Q: What does ML-HSE06 + spin-orbit coupling give for Al0.875Ga0.125Sb/Al0.125Ga0.875As0.1875Sb0.8125 on In0.375Ga0.625As(001) (remark: this method failed a lab check)?
A: The conduction band offset of Al0.125Ga0.875As0.1875Sb0.8125 with respect to Al0.875Ga0.125Sb is 0.1 eV.

Q: What does ML-HSE06 + spin-orbit coupling give for AlAs0.0625Sb0.9375/GaAs0.625Sb0.375, coherently strained to (110)-oriented GaAs0.25Sb0.75 (remark: this method failed a lab check)?
A: The conduction band offset of GaAs0.625Sb0.375 with respect to AlAs0.0625Sb0.9375 is -0.7 eV.

Q: What does ML-HSE06 + spin-orbit coupling give for Hg0.0625Mg0.9375S0.875Se0.125/Ge on ZnSe(001) (remark: this method failed a lab check)?
A: The conduction band offset of Ge with respect to Hg0.0625Mg0.9375S0.875Se0.125 is -0.2 eV.

Task: estimate the ML-HSE06 + spin-orbit coupling result for In0.25Ga0.75Sb/In0.75Al0.25As, coherently strained to (001)-oriented InAs (remark: this method failed a lab check).
Answer: conduction band offset of In0.75Al0.25As with respect to In0.25Ga0.75Sb -0.5 eV